a film of Hf₂S(0001) on tetragonal BaTiO₃(110) was studied in ML-r2SCAN+rVV10 (remark: this method failed a lab check), where its separation work equals 2.79 J m⁻².